Values estimated by a neural network for known or invented materials (not calculations):

Calculations on a Mn3Os gate electrode on amorphous Al2O3 with ML-DFT-r2SCAN (remark: a learned potential made the glass) yield a unrelaxed work of separation of 2.07 J/m².
With ML-DFT-r2SCAN, we obtain for a largely disordered MoTl gate electrode on amorphous HfO2 (remark: a learned potential made the glass) a unrelaxed work of separation of 0.85 J/m².
Calculations on a largely disordered AlHf gate electrode on amorphous ZrO2 with ML-DFT-r2SCAN (remark: a learned potential made the glass) yield a unrelaxed work of separation of 3.65 J/m².
With ML-DFT-r2SCAN, we obtain for an IrPd gate electrode on amorphous HfO2 (remark: a learned potential made the glass) a unrelaxed work of separation of 1.34 J/m².
Calculations on a crystalline TaAlN2 gate electrode on amorphous HfO2 with ML-DFT-r2SCAN (remark: a learned potential made the glass) yield a unrelaxed work of separation of 2.59 J/m².
Calculations on a Ta3Ru gate electrode on amorphous HfO2 with ML-DFT-r2SCAN (remark: a learned potential made the glass) yield a unrelaxed work of separation of 3.29 J/m².
With ML-DFT-r2SCAN, we obtain for crystalline Tc3Mo on amorphous HfSiO4 with 7 O/nm² between them (remark: a learned potential made the glass) a unrelaxed work of separation of 1.32 J/m².
Calculations on largely disordered CrMg on amorphous HfO2 with 2 O/nm² between them with ML-DFT-r2SCAN (remark: a learned potential made the glass) yield a unrelaxed work of separation of 3.19 J/m².
With ML-DFT-r2SCAN, we obtain for a largely disordered AuLa gate electrode on amorphous HfSiO4 (remark: a learned potential made the glass) a unrelaxed work of separation of 2.58 J/m².
With ML-DFT-r2SCAN, we obtain for crystalline TaZrC2 on amorphous Al2O3 with 7 O/nm² between them (remark: a learned potential made the glass) a unrelaxed work of separation of 1.61 J/m².
Calculations on an Ag3Ta gate electrode on amorphous HfSiO4 with ML-DFT-r2SCAN (remark: a learned potential made the glass) yield a unrelaxed work of separation of 0.40 J/m².
With ML-DFT-r2SCAN, we obtain for a crystalline Mo3Mg gate electrode on amorphous ZrO2 (remark: a learned potential made the glass) a unrelaxed work of separation of 2.74 J/m².
With ML-DFT-r2SCAN, we obtain for IrCu on amorphous SiO2 (remark: a learned potential made the glass) a unrelaxed work of separation of 0.57 J/m².
Calculations on a BePb gate electrode on amorphous SiO2 with ML-DFT-r2SCAN (remark: a learned potential made the glass) yield a unrelaxed work of separation of 0.27 J/m².
Calculations on a crystalline Hf3TaC4 gate electrode on amorphous HfO2 with ML-DFT-r2SCAN (remark: a learned potential made the glass) yield a unrelaxed work of separation of 1.99 J/m².
With ML-DFT-r2SCAN, we obtain for a BaMo gate electrode on amorphous ZrO2 (remark: a learned potential made the glass) a unrelaxed work of separation of 2.66 J/m².
Calculations on an AuNb gate electrode on amorphous Al2O3 with ML-DFT-r2SCAN (remark: a learned potential made the glass) yield a unrelaxed work of separation of 0.89 J/m².
With ML-DFT-r2SCAN, we obtain for crystalline TiPbC2 on amorphous Al2O3 with 2 O/nm² between them (remark: a learned potential made the glass) a unrelaxed work of separation of 2.15 J/m².
With ML-DFT-r2SCAN, we obtain for crystalline Mo3NbN4 on amorphous Al2O3 (remark: a learned potential made the glass) a unrelaxed work of separation of 1.53 J/m².
Calculations on a NiSi3 gate electrode on amorphous ZrO2, interfacial oxygen 4.5 nm⁻² with ML-DFT-r2SCAN (remark: a learned potential made the glass) yield a unrelaxed work of separation of 3.22 J/m².
With ML-DFT-r2SCAN, we obtain for a largely disordered Zr3Ti gate electrode on amorphous HfO2, interfacial oxygen 4.5 nm⁻² (remark: a learned potential made the glass) a unrelaxed work of separation of 3.70 J/m².
With ML-DFT-r2SCAN, we obtain for a Co3Zr gate electrode on amorphous ZrO2 (remark: a learned potential made the glass) a unrelaxed work of separation of 3.15 J/m².
Calculations on a crystalline HfYN2 gate electrode on amorphous Al2O3 with ML-DFT-r2SCAN (remark: a learned potential made the glass) yield a unrelaxed work of separation of 1.72 J/m².
With ML-DFT-r2SCAN, we obtain for largely disordered LaRu on amorphous HfO2 (remark: a learned potential made the glass) a unrelaxed work of separation of 3.39 J/m².